Crystal; Symmetry; System; Method; Remark; Ionization energy [eV]
YInTe₂; P4̄2₁m; (0 0 1)-oriented surface, from the bulk band edges; ML-HSE06; -; 4.26
Pr₄P₂Te₃; Pnma; (1 0 1)-oriented surface, from the bulk band edges; ML-HSE06; 4f levels left out; 4.58